Surrogate-model predictions for known or invented materials

With ML-r²SCAN with HSE06 band edges, we obtain for the Ti5Te4/GaN (000-1) contact (remark: this method failed a lab check) an electron barrier of 0.56 eV.
Calculations on Au3In on SiGe(110) with ML-r²SCAN with HSE06 band edges (remark: this method failed a lab check) yield an electron barrier of 0.89 eV.
Calculations on the TiGa3/Si (111) contact, with interfacial Ag with ML-r²SCAN with HSE06 band edges (remark: this method failed a lab check) yield an electron barrier of 0.50 eV.
With ML-r²SCAN with HSE06 band edges, we obtain for the TaPd2/AlGaSb2 (110) contact (remark: this method failed a lab check) an electron barrier of 0.44 eV.
Calculations on the YAu/InGaP2 (001) contact with ML-r²SCAN with HSE06 band edges (remark: this method failed a lab check) yield an electron barrier of 0.48 eV.
With ML-r²SCAN with HSE06 band edges, we obtain for the VN/Ga2AsP (001) contact (remark: this method failed a lab check) an electron barrier of 1.22 eV.
Calculations on the YB2/CdSe (0001) contact with ML-r²SCAN with HSE06 band edges (remark: this method failed a lab check) yield an electron barrier of -0.44 eV.
With ML-r²SCAN with HSE06 band edges, we obtain for HfMo2 on Ge(110) (remark: this method failed a lab check) an electron barrier of 0.49 eV.
Calculations on the MgRh/6H-SiC (000-1) contact with ML-r²SCAN with HSE06 band edges (remark: this method failed a lab check) yield an electron barrier of 1.52 eV.
Calculations on the NbCrN/InAlAs2 (110) contact with ML-r²SCAN with HSE06 band edges (remark: this method failed a lab check) yield an electron barrier of 0.44 eV.
Calculations on the ZrRu2/F-terminated diamond (100) contact with ML-r²SCAN with HSE06 band edges (remark: this method failed a lab check) yield an electron barrier of 0.47 eV.
Calculations on the Y5Ge3/Si (110) contact with ML-r²SCAN with HSE06 band edges (remark: this method failed a lab check) yield an electron barrier of 0.32 eV.
With ML-r²SCAN with HSE06 band edges, we obtain for the YTe/H-terminated diamond (100) contact (remark: this method failed a lab check) an electron barrier of 4.46 eV.
Calculations on YCu2 on H-terminated diamond(001) with ML-r²SCAN with HSE06 band edges (remark: this method failed a lab check) yield an electron barrier of 3.42 eV.
With ML-r²SCAN with HSE06 band edges, we obtain for the InP3/SiGe (100) contact (remark: this method failed a lab check) an electron barrier of 0.51 eV.
Calculations on the Hf2Ga/AlN (10-10) contact with ML-r²SCAN with HSE06 band edges (remark: this method failed a lab check) yield an electron barrier of 2.40 eV.
With ML-r²SCAN with HSE06 band edges, we obtain for the Pd3Sn/3C-SiC (110) contact (remark: this method failed a lab check) an electron barrier of 0.65 eV.
With ML-r²SCAN with HSE06 band edges, we obtain for the HfAl3/3C-SiC (100) contact (remark: this method failed a lab check) an electron barrier of 0.45 eV.
Calculations on LaH2 on F-terminated diamond(110) with ML-r²SCAN with HSE06 band edges (remark: this method failed a lab check) yield an electron barrier of 0.49 eV.
With ML-r²SCAN with HSE06 band edges, we obtain for the Sn4As3/AlGaAs2 (001) contact (remark: this method failed a lab check) an electron barrier of 0.94 eV.
With ML-r²SCAN with HSE06 band edges, we obtain for the Zr5Ge3/AlN (10-10) contact (remark: this method failed a lab check) an electron barrier of 2.39 eV.
Calculations on the MoIr/c-BN (110) contact with ML-r²SCAN with HSE06 band edges (remark: this method failed a lab check) yield an electron barrier of 3.16 eV.
With ML-r²SCAN with HSE06 band edges, we obtain for the Zr2Si/Cd2SeTe (001) contact (remark: this method failed a lab check) an electron barrier of -0.03 eV.
With ML-r²SCAN with HSE06 band edges, we obtain for the LaPb3/Ga2AsP (001) contact (remark: this method failed a lab check) an electron barrier of 0.87 eV.